Compound; Symmetry; Theory; ε(0)
Cs2GeSb2; P21/c; ML-r²SCAN and r²SCAN+rVV10; 10